ML-HSE06 predicts that Ti on Fe's site in CaFe2TiO6 in R3 (remark: further charges may be stable) has an E(+/0) - E_VBM of 3.3 eV.

ML-r²SCAN predicts that Sr2Ga4AgPd in P42/mmc has a ΔEf of -0.5 eV per atom.

ML-r²SCAN predicts that the yttrium indium nitride YIn3N4 in R-3m has an effective mass of a hole (m*h) of 1.0 mₑ.

ML-r²SCAN predicts that CdAl3TeN5 in Cc has an estimated band gap Eg of 1.9 eV.

ML-r²SCAN gives LaNi2Al3 intermetallic in Cmcm an estimated band gap Eg of 0.0 eV.

ML-r²SCAN gives a-ZrO2 with a largely disordered Ta3Sr overlayer (remark: a learned potential made the glass; this method failed a lab check) an effective workfunction Φ_eff of 3.5 eV.

ML-r2SCAN+rVV10 with HSE06 band edges predicts that Sr3Ti2O7 (001) with a silver indium selenide (101) overlayer has an Ev(AgInSe2) - Ev(Sr3Ti2O7) of 1.0 eV.

ML-r2SCAN+rVV10 with HSE06 band edges predicts that Fm-3m HfO2(110) on P-4m2 AlInP2(112) [zincblende (110)] has an Ev(HfO2) - Ev(AlInP2) of -3.0 eV.

ML-r2SCAN+rVV10 gives AuGe16F31 in Pm (remark: without LO-TO splitting) a highest optical phonon frequency at Γ of 607 cm^-1.

ML-r²SCAN predicts that Zr2La intermetallic in I41/acd has an unscreened plasma frequency of 3.8 eV.

ML-r²SCAN gives C3H10N2O2 in Pna21 (T = 300 K) a kL (no isotope scattering) of 1.5 W/(m·K).

ML-r2SCAN+rVV10 gives Al2O3-B2O3-SiO2 glass (21.4 mol% SiO2 and 13.4 mol% B2O3, balance Al2O3) (remark: a learned potential made the glass) a formation energy per atom of -3.1 eV per atom.

ML-PBEsol gives Al2Zn2Ga7Ni3Ag2 in P-1 a rigidity modulus of 40 GPa.

ML-r²SCAN gives the Ga2AsSb (001)/Sc5Pb3 interface an interface energy per unit area of -0.8 J/m^2.

ML-r2SCAN+rVV10 gives the (100) face of lead tantalum fluoride Pb3TaF11 in C2/c an ionization energy of 7.8 eV.

ML-r2SCAN+U+rVV10 predicts that Cs4Rb3Mn7CdCl24 in C2 has an electron effective mass of 4 mₑ.